Estimates for ideal, clean interfaces

cubic LaCd(111) with a hexagonal Nd(0001) overlayer
functional: ML-predicted r2SCAN+rVV10
separation work: 1.74 J m-2